Surrogate-model predictions

[ML-predicted HSE06] zinc-blende InP (space group F-43m), Mn_In-Zn_In pair: pair binding energy at total charge -1 = 0.04 eV
[estimated HSE06] hexagonal BN, Cd_B-V_B complex: stabilization energy of the pair in Cd_B(-1) + v_B(-1) → Cd_B–v_B(-2) = 1.31 eV
[ML-estimated HSE06] silicon, complex of B on the Si site and substitutional Ru on the Si sublattice: complex binding energy, B_Si(-1) + Ru_Si(+1) → B_Si–Ru_Si(0) = 0.48 eV
[estimated HSE06] monoclinic ZrO2, F at an O site paired with a Na interstitial: binding energy (positive if they attract) (F_O(0) + Na_i(0) → F_O–Na_i(0)) = 0.42 eV